Learned estimates of DFT results for known or invented materials (not first-principles results).

rhombohedral lanthanum aluminum oxide La3AlO6(01-12) (R-3, rhombohedral) / ML-DFT-r2SCAN / energy of occupied surface states above the valence band maximum 0.31 eV
rhombohedral Ba6YGaB6O18(0001) (R-3, rhombohedral) / ML-DFT-r2SCAN / energy of occupied surface states above the valence band maximum 0.52 eV
HfO2 (P42/mbc), (100) surface / ML-r²SCAN+rVV10 / energy of occupied surface states above the valence band maximum 0.18 eV
orthorhombic barium niobium oxide Ba2Nb2O7(130) (Cmc2_1, orthorhombic) / ML-DFT-r2SCAN / energy of occupied surface states above the valence band maximum 0.51 eV
monoclinic calcium zinc oxide Ca2Zn3O8(310) (C2/m, monoclinic) / ML-r²SCAN+U / energy of occupied surface states above the valence band maximum 0.23 eV
tetragonal palladium gallium calcium sulfide PdGaCaS4(100) (I-4, tetragonal) / ML-DFT-r2SCAN / energy of occupied surface states above the valence band maximum 0.16 eV
CaSnO3 (Pnma), (100) surface / ML-DFT-r2SCAN / energy of occupied surface states above the valence band maximum 0.6 eV
MgAlGaTe4 (I-4), (110) surface / ML-r²SCAN+rVV10 / energy of occupied surface states above the valence band maximum 0.29 eV
trigonal barium aluminum tantalate(01-11) (P-3m1, trigonal) / ML-DFT-r2SCAN / energy of occupied surface states above the valence band maximum 0.38 eV
triclinic MoCu2VYNaO6(01-1) (P1, triclinic) / ML-r²SCAN+U / energy of occupied surface states above the valence band maximum 0.25 eV
RbCaF3 (Pm-3m), (110) surface / ML-r²SCAN+U / energy of occupied surface states above the valence band maximum 0.8 eV
monoclinic AgLuLi2Br2Cl4(11-3) (P2_1/c, monoclinic) / ML-r²SCAN+rVV10 / energy of occupied surface states above the valence band maximum 0.25 eV
Rb2CuMnO4 (P21/m), (010) surface / ML-r²SCAN+U / energy of occupied surface states above the valence band maximum 0.19 eV
rhombohedral yttrium scandium oxide Y3ScO6(11-20) (R-3, rhombohedral) / ML-DFT-r2SCAN / energy of occupied surface states above the valence band maximum 0.49 eV
weberite-type NbSm3O7(110) (Cmcm, orthorhombic) / ML-DFT-r2SCAN / energy of occupied surface states above the valence band maximum 0.25 eV
orthorhombic CsSbAc2O6(110) (Pmn2_1, orthorhombic) / ML-DFT-r2SCAN / energy of occupied surface states above the valence band maximum 0.26 eV
tetragonal ZnCaPF(102) (P4/nmm, tetragonal) / ML-DFT-r2SCAN / energy of occupied surface states above the valence band maximum 0.22 eV
cubic Al12GeO20(110) (I23, cubic) / ML-DFT-r2SCAN / energy of occupied surface states above the valence band maximum 0.7 eV
monoclinic La4As2Se3(100) (C2/c, monoclinic) / ML-r²SCAN+rVV10 / energy of occupied surface states above the valence band maximum 0.15 eV
orthorhombic Sm2LaSbO7(010) (Cmcm, orthorhombic) / ML-DFT-r2SCAN / energy of occupied surface states above the valence band maximum 0.43 eV
triclinic C10H11N3O2(111) (P-1, triclinic) / ML-DFT-r2SCAN / energy of occupied surface states above the valence band maximum 0.15 eV
triclinic Al14H20CoSrN4O12(10-2) (P-1, triclinic) / ML-r²SCAN+rVV10 / energy of occupied surface states above the valence band maximum 0.30 eV
CaH2O2 (I41/amd), (001) surface / ML-DFT-r2SCAN / energy of occupied surface states above the valence band maximum 0.22 eV
orthorhombic sodium niobate(021) (Cmcm, orthorhombic) / ML-DFT-r2SCAN / energy of occupied surface states above the valence band maximum 0.29 eV